Estimates, from a fitted model

Columns: ML-estimated volume per atom [Å³ per atom]; ML-estimated compression modulus [GPa]
SnZrYb | 25.2 69
LiH<sub>4</sub>BrO<sub>2</sub> (P2<sub>1</sub>/c, No. 14) | 11.81 18.6
Yb<sub>0.97</sub>Ca<sub>0.03</sub>Ga<sub>8</sub>Cu<sub>4</sub> (I4/mmm, No. 139) | 15.41 101
NMnSi (P-62m, No. 189) | 10.81 157
ZrSb<sub>2</sub>Pd<sub>2</sub>P (I-42d, No. 122) | 19.22 114
MnBrC | 19.39 27.0
Zn<sub>2</sub>CIO<sub>7</sub> | 13.03 51
KBCl9C4N (Pnma) | 22.8 9.1
BiYP<sub>2</sub>O<sub>8</sub> | 12.99 94
Te<sub>8</sub>ZnSb<sub>4</sub> | 31.4 36.1
Sr0.9Ca0.1O | 16.71 95
Pt<sub>3</sub>CrS<sub>2</sub> | 16.26 151
Mn2Zn4Fe2As4O19 | 12.35 103
NaYb2BiAs4Se15 | 26.8 29.3
AlKTe<sub>2</sub> | 32.5 20.0
CuH<sub>5</sub>C<sub>5</sub>BrN<sub>2</sub>Cl | 12.62 14.2
FH<sub>2</sub>B<sub>2</sub>Mn<sub>3</sub> | 8.34 118
ZrZnH<sub>24</sub>C<sub>6</sub>S<sub>12</sub>N<sub>6</sub> | 13.15 11.4
TlSb<sub>2</sub>Hg<sub>3</sub>F<sub>3</sub> | 22.3 38.4
LiPd8 (I4/mmm) | 14.45 171
Cr<sub>3</sub>CaK<sub>4</sub>O<sub>12</sub> | 16.32 32.8
CoI<sub>4</sub>H<sub>6</sub>O<sub>5</sub> | 17.25 18.1
Sn<sub>3</sub>Sr<sub>2</sub>Ge<sub>2</sub>O<sub>9</sub> | 16.27 49.7
Sr<sub>1.9</sub>NiCd<sub>0.1</sub>ReO<sub>6</sub> | 12.21 158
CoScH<sub>3</sub> | 7.85 114
Sr1.2Ca0.8V3HO9 | 12.62 68
Na2.94Rb0.06Cu8Te6 | 21.7 37.3
MgSrBaGe<sub>2</sub>O<sub>7</sub> (P2<sub>1</sub>, No. 4) | 15.01 80
La2SrNiO5 | 14.38 118
SrCl2O6 | 15.37 28.5
AgSnCe | 25.7 63
ZnHg<sub>2</sub>MnSe<sub>4</sub> | 25.8 51